Machine-learning estimates, not calculations

estimated r2SCAN+rVV10 run on Co2Si-type Ni2Ge(001) on an ε-Ni3N(10-11) substrate finished: ideal work of separation = 4 J m-2